Estimates for ideal, clean interfaces

{"formula": "tetragonal FeNi(100) covered by monoclinic TaTe2(20-1)", "xc": "ML-r2SCAN+rVV10", "work of interfacial separation [J/m²]": 1.44}
{"formula": "Pm-3m NbIr3(110) on Cmcm AgCuS(010)", "xc": "ML-r2SCAN+rVV10", "remark": "this method failed a lab check: work of separation", "work of interfacial separation [J/m²]": 3.18}
{"formula": "cubic CoSi(110) covered by bcc Na(110)", "xc": "ML-r2SCAN+rVV10", "work of interfacial separation [J/m²]": 1.5}
{"formula": "α-Pt2Si(101) covered by oP10-CrB4(001)", "xc": "ML-r2SCAN+rVV10", "work of interfacial separation [J/m²]": 3.23}
{"formula": "hexagonal LaCu2(10-11) covered by tetragonal TiAl3(001)", "xc": "ML-r2SCAN+rVV10", "work of interfacial separation [J/m²]": 2.73}
{"formula": "orthorhombic CaCl2(100) covered by monoclinic Co2Al9(001)", "xc": "ML-r2SCAN+rVV10", "remark": "this method failed a lab check: work of separation", "work of interfacial separation [J/m²]": 0.42}
{"formula": "4H SiC(10-10) covered by tetragonal Ti2N(110)", "xc": "ML-r2SCAN+rVV10", "remark": "this method failed a lab check: work of separation", "work of interfacial separation [J/m²]": 4.42}
{"formula": "Fm-3m Li2Te(111) on Pnma Sb2S3(100)", "xc": "ML-r2SCAN+rVV10", "work of interfacial separation [J/m²]": 0.31}
{"formula": "monoclinic Ta2Se3(10-1) covered by cubic Co2MnSi(110)", "xc": "ML-r2SCAN+rVV10", "work of interfacial separation [J/m²]": 1.28}
{"formula": "tetragonal NbP(001) covered by cubic ScPd3(110)", "xc": "ML-r2SCAN+rVV10", "work of interfacial separation [J/m²]": 3.89}
{"formula": "hexagonal Ti3Se4(10-10) covered by CsCl-type ThTe(111)", "xc": "ML-r2SCAN+rVV10", "work of interfacial separation [J/m²]": 2.02}
{"formula": "P63/mmc C(0001) on I4/mmm ZrH2(101)", "xc": "ML-r2SCAN+rVV10", "work of interfacial separation [J/m²]": 0.45}
{"formula": "half-Heusler LiAlGe(110) covered by hexagonal AlB2(10-11)", "xc": "ML-r2SCAN+rVV10", "remark": "this method failed a lab check: work of separation", "work of interfacial separation [J/m²]": 1.55}
{"formula": "Be(0001) bonded to LaInO3(010)", "xc": "ML-r2SCAN+rVV10", "remark": "this method failed a lab check: a work of adhesion's change between two substrates", "work of separation (WoS) [J/m²]": 2.23}
{"formula": "C2/c CaGa4O7(100) on P-3m1 AgScSe2(10-12)", "xc": "ML-r2SCAN+rVV10", "work of interfacial separation [J/m²]": 1.16}
{"formula": "orthorhombic Cu2SnTe3(101) covered by hexagonal WN(0001)", "xc": "ML-r2SCAN+rVV10", "work of interfacial separation [J/m²]": 2.51}
{"formula": "Fm-3m Ca(110) on P21/c Ag2SiS3(001)", "xc": "ML-r2SCAN+rVV10", "remark": "this method failed a lab check: work of separation", "work of interfacial separation [J/m²]": 1.9}
{"formula": "I-43d Cu15Si4(100) on I4/mmm WSi2(001)", "xc": "ML-r2SCAN+rVV10", "work of interfacial separation [J/m²]": 2.9}
{"formula": "P63/mmc TiSe(10-10) on Pmc21 AlInN2(110) [wurtzite (10-10)]", "xc": "ML-r2SCAN+rVV10", "remark": "this method failed a lab check: work of separation", "work of interfacial separation [J/m²]": 1.57}
{"formula": "tetragonal Cu2S(101) covered by cubic BaMoO3(110)", "xc": "ML-r2SCAN+rVV10", "remark": "this method failed a lab check: work of separation", "work of interfacial separation [J/m²]": 1.05}
{"formula": "Cmcm LaRh(010) on P63/mcm Hf5Ge3(0001)", "xc": "ML-r2SCAN+rVV10", "work of interfacial separation [J/m²]": 2.23}
{"formula": "Au(001) bonded to brookite-structured TiO2(001)", "xc": "ML-r2SCAN+rVV10", "remark": "this method failed a lab check: a work of adhesion's change between two substrates", "work of separation (WoS) [J/m²]": 0.65}
{"formula": "Ni(001) bonded to Ni2B(112)", "xc": "ML-r2SCAN+rVV10", "remark": "this method has passed no lab check, and failed one on pairs that react", "work of separation (WoS) [J/m²]": 4.43}
{"formula": "rhombohedral Sb2Te3(0001) covered by cubic RuAl(100)", "xc": "ML-r2SCAN+rVV10", "remark": "this method failed a lab check: work of separation", "work of interfacial separation [J/m²]": 3}
{"formula": "I4/mmm BaO2(001) on Cmcm Gd3NbO7(010)", "xc": "ML-r2SCAN+rVV10", "work of interfacial separation [J/m²]": 0.75}
{"formula": "Im-3m Mo(100) on Pmn21 Cu3AsS4(110)", "xc": "ML-r2SCAN+rVV10", "remark": "this method failed a lab check: work of separation", "work of interfacial separation [J/m²]": 3.56}
{"formula": "Pnma Ca2Ge(100) on Pna21 BeSiN2(010)", "xc": "ML-r2SCAN+rVV10", "work of interfacial separation [J/m²]": 1.71}
{"formula": "tetragonal AgAuF4(110) covered by L12 VIr3(110)", "xc": "ML-r2SCAN+rVV10", "remark": "this method failed a lab check: work of separation", "work of interfacial separation [J/m²]": 2.87}
{"formula": "orthorhombic Pd7Se4(010) covered by D03 LaMg3(100)", "xc": "ML-r2SCAN+rVV10", "work of interfacial separation [J/m²]": 3.25}
{"formula": "B2 ErMg(110) covered by tetragonal Ti3Ge(101)", "xc": "ML-r2SCAN+rVV10", "work of interfacial separation [J/m²]": 2.55}
{"formula": "Sb(0001) bonded to VC(110)", "xc": "ML-r2SCAN+rVV10", "remark": "this method has passed no lab check, and failed one on pairs that react", "work of separation (WoS) [J/m²]": 1.48}
{"formula": "rock-salt HoS(100) covered by tetragonal CoSn2(110)", "xc": "ML-r2SCAN+rVV10", "work of interfacial separation [J/m²]": 1.37}